Ga2UBr8 (C2/m), (100) surface, from the bulk band edges by ML-hybrid DFT (HSE06) => VBM depth below vacuum 7.30 eV
BeZnP2O7(112) slab (No. 2), from the bulk band edges by ML-hybrid DFT (HSE06) => VBM depth below vacuum 9.54 eV
Tm2S3 (thulium sesquisulfide) (No. 11), (30-1) face, from the bulk band edges by ML-r2SCAN+rVV10 (remark: 4f levels left out) => VBM depth below vacuum 6.39 eV
stannite-type CFTSe(101) slab, from the bulk band edges by ML-DFT (r2SCAN) => VBM depth below vacuum 5.29 eV
GaRhBr6(0001) slab (No. 148), from the bulk band edges by ML-DFT (r2SCAN) => VBM depth below vacuum 6.90 eV
In3AlO6(001) slab (No. 8), from the bulk band edges by ML-DFT (r2SCAN) => VBM depth below vacuum 7.14 eV
C4H7NO4 (aspartic acid) (No. 4), (101) face, from the bulk band edges by ML-hybrid DFT (HSE06) => VBM depth below vacuum 7.46 eV
Ag2VO2(AsO4) (No. 12), (201) face, from the bulk band edges by ML-hybrid DFT (HSE06) => VBM depth below vacuum 7.75 eV
Tl3Sr2UTe6(110) slab (No. 12), from the bulk band edges by ML-hybrid DFT (HSE06) => VBM depth below vacuum 4.68 eV
Y3CuN6(1-10) slab (No. 2), from the bulk band edges by ML-hybrid DFT (HSE06) => VBM depth below vacuum 4.24 eV
NbPtAl(111) slab (No. 216), from the bulk band edges by ML-hybrid DFT (HSE06) => VBM depth below vacuum 4.58 eV
KAlH4 (potassium aluminium hydride) (No. 137), (110) face, from the bulk band edges by ML-hybrid DFT (HSE06) => VBM depth below vacuum 6.48 eV
LiSbF6 (R-3), (01-12) surface, from the bulk band edges by ML-DFT (r2SCAN) => VBM depth below vacuum 11.12 eV
LiCa2NH2(111) slab (No. 62), from the bulk band edges by ML-hybrid DFT (HSE06) => VBM depth below vacuum 3.51 eV
AlCrO3(100) slab (No. 2), from the bulk band edges by ML-hybrid DFT (HSE06) => VBM depth below vacuum 7.03 eV
BaAl2GeO6(100) slab (No. 15), from the bulk band edges by ML-hybrid DFT (HSE06) => VBM depth below vacuum 6.92 eV